Neural-network predictions for known or invented materials (not simulated directly).

* Ba₂Ca₂Mg₃Zn intermetallic (P4₂/mnm): ML-DFT (r2SCAN) bulk-to-shear modulus ratio 1.7
* SrSc2NiAgRu2 (Immm): ML-DFT (r2SCAN) bulk-to-shear modulus ratio 2.5
* samarium ruthenium vanadium oxide SmRuVO (P4/nmm): ML-DFT (r2SCAN) bulk-to-shear modulus ratio 2.5
* Ti₆Ni₅Rh intermetallic (C2/m): ML-DFT (r2SCAN) bulk-to-shear modulus ratio 3.3
* Sr₃Au₇Ga₂ intermetallic (R3̄m): ML-DFT (r2SCAN) bulk-to-shear modulus ratio 3.7
* zirconium platinum boride Zr₄PtB₆ (Cmmm): ML-DFT (r2SCAN) bulk-to-shear modulus ratio 1.3
* magnesium vanadium oxide MgV₂O₃ (I4/mmm): ML-r2SCAN+U bulk-to-shear modulus ratio 1.6
* TiNb3S6 (P63/mcm): ML-DFT (r2SCAN) bulk-to-shear modulus ratio 1.4